Machine-learning estimates, not calculations

tetragonal TiAl₃(112)/cubic Sc₄C₃(110) interface by ML-r2SCAN+rVV10 (remark: this method failed a lab check: work of separation) → ideal work of separation 1.91 J m⁻²